Machine-learning estimates, not calculations

{"formula": "monoclinic Ga2O3", "case": "defect pair of N at the O position and interstitial C", "xc": "ML-HSE", "remark": "shallow levels aren't counted", "trap level Et − Ev (+/0) [eV]": 3.46}
{"formula": "cubic BAs", "case": "defect pair of Hf at the B position and interstitial O", "xc": "estimated HSE", "complex binding energy (neutral defects, positive = bound) [eV]": 0.46}